ML-r2SCAN predicts that C2GeZr3 (space group I4/mcm, tetragonal) has an interband ε2 (5 eV) of 9.8.

ML-r2SCAN gives CrPaSe2 (space group R-3m, rhombohedral) an interband ε2 (5 eV) of 8.32.

ML-r2SCAN predicts that BaGeZn (space group P6_3/mmc, hexagonal) has an interband ε2 (5 eV) of 6.91.

ML-r2SCAN gives Ag3AuGe4Sc2 (space group P-4m2, tetragonal) an interband ε2 (5 eV) of 6.73.